Neural-network predictions for known or invented materials

With ML-DD-r2SCANH with spin-orbit coupling, we obtain for Cs<sub>20</sub>InAs<sub>3</sub>S<sub>16</sub>F<sub>8</sub> in Amm2 a predicted band gap of 4.12 eV. Calculations on Zn<sub>2</sub>SeCl<sub>2</sub> in P-3m1 with ML-HSE yield a predicted band gap of 3.25 eV. Calculations on MoTaAsSe<sub>2</sub> in Pca2<sub>1</sub> with ML-HSE06+D3 yield a predicted band gap of 0.51 eV. With ML-HSE, we obtain for Sc<sub>4</sub>HfN<sub>5</sub> in Immm a predicted band gap of 0.00 eV. Calculations on MnSi3P5 in P1 with ML-HSE yield a predicted band gap of 1.00 eV. Calculations on Sc3ZrC3O in Pmmm with ML-HSE yield a predicted band gap of 0.00 eV. With ML-HSE, we obtain for Na2BS3 in Cmc21 a predicted band gap of 2.71 eV. Calculations on LiSnTaO<sub>5</sub> in I4/m with ML-HSE yield a predicted band gap of 4.87 eV. Calculations on BiTeSe in C2/m with ML-GW (G₀W₀@HSE06) yield a predicted band gap of 0.57 eV. Calculations on H<sub>26</sub>C<sub>24</sub>NO<sub>9</sub> in P2<sub>1</sub> with ML-HSE yield a predicted band gap of 3.36 eV. Calculations on RbLaHgTe<sub>3</sub> in Cmcm with ML-HSE yield a predicted band gap of 1.69 eV. With ML-GW (G₀W₀@r2SCAN), we obtain for Pb<sub>4</sub>Ge<sub>3</sub>TiO<sub>12</sub> in P6<sub>3</sub>/mmc a predicted band gap of 4.23 eV. Calculations on ordered Mo<sub>0.5</sub>W<sub>0.5</sub>Se<sub>0.25</sub>S<sub>1.75</sub> in P2<sub>1</sub> with ML-HSE yield a predicted band gap of 1.55 eV. Calculations on (NO)(BF<sub>4</sub>) in P2<sub>1</sub>2<sub>1</sub>2<sub>1</sub> with ML-HSE06+D3 yield a predicted band gap of 5.17 eV. Calculations on C11H12N2S in P-1 with ML-HSE yield a predicted band gap of 3.65 eV. With ML-HSE, we obtain for FrZn4O8 in C2/m a predicted band gap of 0.96 eV. Calculations on Ag2HgGeS4 in Pc with ML-HSE yield a predicted band gap of 1.61 eV. With ML-HSE, we obtain for Na<sub>3</sub>LiZnTeO<sub>6</sub> in P-1 a predicted band gap of 4.31 eV. With ML-HSE, we obtain for Sr2Ti2Sc in C2/c a predicted band gap of 0.00 eV. With ML-HSE, we obtain for Ba2(SO4)2·H2O in P31 a predicted band gap of 7.42 eV. With ML-HSE, we obtain for KSi<sub>2</sub>SbAu<sub>4</sub>Se<sub>8</sub> in P2<sub>1</sub>/c a predicted band gap of 2.11 eV. Calculations on Zn<sub>3</sub>UN<sub>4</sub> in P2/c with ML-HSE yield a predicted band gap of 2.31 eV. With ML-HSE, we obtain for BaSc<sub>2</sub>S<sub>4</sub> in Cc a predicted band gap of 2.64 eV. With ML-HSE, we obtain for CdGaBAs<sub>2</sub>S in Pmn2<sub>1</sub> a predicted band gap of 1.49 eV. Calculations on ordered MgGeAs<sub>1.5</sub>P<sub>0.5</sub> in C2 with ML-GW (G₀W₀@r2SCAN) yield a predicted band gap of 1.95 eV. With ML-HSE06+D3, we obtain for Ge<sub>2</sub>S in P-3m1 a predicted band gap of 0.07 eV. With ML-DD-r2SCANH with spin-orbit coupling, we obtain for ordered NaMg<sub>1.2</sub>Zn<sub>0.8</sub>AlSe<sub>4</sub> in I-4 a predicted band gap of 4.01 eV. Calculations on Yb<sub>2</sub>CrO<sub>6</sub> in C2/c with ML-G0W0 with spin-orbit coupling yield a predicted band gap of 2.77 eV. With ML-HSE, we obtain for ordered Ba<sub>1.5</sub>Sr<sub>1.5</sub>ZnOsO<sub>6</sub> in P-1 a predicted band gap of 1.23 eV. Calculations on NbVO4 in Pbcn with ML-HSE yield a predicted band gap of 2.04 eV. Calculations on Al<sub>2</sub>Hf<sub>2</sub>O<sub>7</sub> in Fd-3m with ML-DD-r2SCANH with spin-orbit coupling yield a predicted band gap of 5.45 eV. Calculations on Ti9S2 in I41/amd with ML-HSE yield a predicted band gap of 0.00 eV.